interface of β-Al0.75In0.5Ga0.75O3 with β-Al0.25In0.5Ga1.25O3, coherently strained to (001)-oriented β-In0.25Ga1.75O3
functional: an ML model of a dielectric-dependent hybrid + spin-orbit coupling
remark: this method failed a lab check
hole barrier from the first layer into the second: -0.10 eV

interface of KTa0.75Nb0.25O3 with NaTa0.5Sb0.5O3, coherently strained to (001)-oriented SrZr0.5Hf0.5O3
functional: an ML model of a dielectric-dependent hybrid + spin-orbit coupling
remark: this method failed a lab check
hole barrier from the first layer into the second: 0.42 eV

β-Al0.25In0.5Ga1.25O3/β-In0.5Ga1.5O3 on β-Al0.5In0.25Ga1.25O3(010)
functional: an ML model of a dielectric-dependent hybrid + spin-orbit coupling
remark: this method failed a lab check
hole barrier from the first layer into the second: 0.10 eV

interface of β-Al1.25In0.5Ga0.25O3 with β-(In0.125Ga0.875)2O3, coherently strained to (001)-oriented β-Sc2O3
functional: an ML model of a dielectric-dependent hybrid + spin-orbit coupling
remark: this method failed a lab check
hole barrier from the first layer into the second: -0.14 eV

interface of PbSnO3 with CaZrO3, coherently strained to (001)-oriented NaNbO3
functional: an ML model of a dielectric-dependent hybrid + spin-orbit coupling
remark: this method failed a lab check
hole barrier from the first layer into the second: 0.89 eV

NaSbO3/CaTiO3 on KTaO3(001)
functional: an ML model of a dielectric-dependent hybrid + spin-orbit coupling
remark: this method failed a lab check
hole barrier from the first layer into the second: -0.72 eV

interface of KTa0.5Nb0.5O3 with Ba0.5Pb0.5TiO3, coherently strained to (001)-oriented K0.5Na0.5TaO3
functional: an ML model of a dielectric-dependent hybrid + spin-orbit coupling
remark: this method failed a lab check
hole barrier from the first layer into the second: -0.97 eV

interface of PbTiO3 with CaHf0.5Ti0.5O3, coherently strained to (001)-oriented SrZrO3
functional: an ML model of a dielectric-dependent hybrid + spin-orbit coupling
remark: this method failed a lab check
hole barrier from the first layer into the second: 1.24 eV